Surrogate-model predictions

Within ML-estimated HSE06, W on Hf's site next to interstitial Fe in monoclinic HfO2 (space group P21/c) is found to have an association energy for W_Hf(-1) + Fe_i(-2) → W_Hf–Fe_i(-3) of 0.97 eV.